Values estimated by a neural network for real and hypothetical materials (not simulated directly).

cubic YN(100) contacted by hexagonal Ho(10-11); ML-r²SCAN+rVV10 with HSE06 band edges (remark: this method failed a lab check; 4f levels left out); φBn -0.35 eV
orthorhombic LaInO3(100) contacted by cubic Ta(110); ML-r²SCAN+rVV10 with HSE06 band edges (remark: this method failed a lab check); φBn 0.50 eV
rhombohedral MoS2(0001) contacted by hexagonal AuSn(10-11); ML-r²SCAN+rVV10 with HSE06 band edges (remark: this method failed a lab check); φBn 0.48 eV
P4/nmm ZrSiSe(001) on Imma Zn2SnO4(010) [spinel (110)]; ML-r²SCAN+rVV10 with HSE06 band edges (remark: this method failed a lab check); φBn 0.83 eV
orthorhombic Sb2S3(101) contacted by cubic Pd(110); ML-r²SCAN+rVV10 with HSE06 band edges (remark: this method failed a lab check); φBn 0.98 eV
tetragonal ZnGeAs2(110) contacted by trigonal Ti2O(0001); ML-r²SCAN+rVV10 with HSE06 band edges (remark: this method failed a lab check); φBn 0.45 eV
Pm-3m Ba3SnO(110) on R-3c Fe2O3(01-12); ML-r²SCAN+rVV10 with HSE06 band edges (remark: this method failed a lab check); φBn 1.03 eV
tetragonal LaOF(101) contacted by orthorhombic TaB(010); ML-r²SCAN+rVV10 with HSE06 band edges (remark: this method failed a lab check); φBn 2.28 eV
rhombohedral B(10-11) contacted by orthorhombic NiSi(001); ML-r²SCAN+rVV10 with HSE06 band edges (remark: this method failed a lab check); φBn 1.54 eV
triclinic In4Sn3O12(001) contacted by monoclinic TaS3(10-1); ML-r²SCAN+rVV10 with HSE06 band edges (remark: this method failed a lab check); φBn -0.24 eV
monoclinic ZnAs2(010) contacted by tetragonal TiAl(110); ML-r²SCAN+rVV10 with HSE06 band edges (remark: this method failed a lab check); φBn 0.44 eV
cubic Ar(111) contacted by cubic Al(100), lattice match 2; ML-r²SCAN+rVV10 with HSE06 band edges (remark: this method failed a lab check); φBn 3.71 eV
rhombohedral Bi2Te3(0001) contacted by orthorhombic NiB(010); ML-r²SCAN+rVV10 with HSE06 band edges (remark: this method failed a lab check); φBn -0.68 eV
tetragonal CdGeAs2(101) contacted by cubic Cr(111); ML-r²SCAN+rVV10 with HSE06 band edges (remark: this method failed a lab check); φBn 0.18 eV
hexagonal NaO(10-10) contacted by cubic VIr3(110); ML-r²SCAN+rVV10 with HSE06 band edges (remark: this method failed a lab check); φBn 1.59 eV
P-6m2 LiPd(10-11) on P42/mnm SnO2(100); ML-r²SCAN+rVV10 with HSE06 band edges (remark: this method failed a lab check); φBn -0.45 eV